Estimates, from a fitted model

# ML-estimated shear modulus [GPa]; ML-estimated atomic volume [Å³]
YV2Sn2 is 48.6 20.2
HoZr2Si2 (space group I4/mmm) is 70 20.0
BeP2C2 is 41.4 14.95
B2Ir2O7 is 110 9.21
Sr6Mn5O16 (space group Cmce) is 71 12.18
MgNiGe0.97Si0.03 (space group Pnma) is 45.3 15.15
Ti2BS is 110 13.09
Sr4GeAs4 is 25.1 29.0